Machine-learning estimates, not calculations

With ML-predicted r2SCAN+rVV10, we obtain for a film of β-Ta₂N (101̄0) on silicon carbide (110) [F4̄3m] (remark: this method failed a lab check: work of separation) a work of separation W_sep of 3.79 J/m^2.
Calculations on a film of hexagonal tungsten carbide (112̄0) on rock-salt indium monotelluride (111) with ML-predicted r2SCAN+rVV10 yield a work of separation W_sep of 1.93 J/m^2.
Calculations on a film of MAX-phase Ti₂GaN (0001) on cubic cadmium fluoride (111) with ML-predicted r2SCAN+rVV10 (remark: this method failed a lab check: work of separation) yield a work of separation W_sep of 3.43 J/m^2.
With ML-predicted r2SCAN+rVV10, we obtain for the cerium (001)/zinc gallate (001) interface (remark: this method failed a lab check: a work of adhesion's change between two substrates) a work of separation W_sep of 2.18 J/m^2.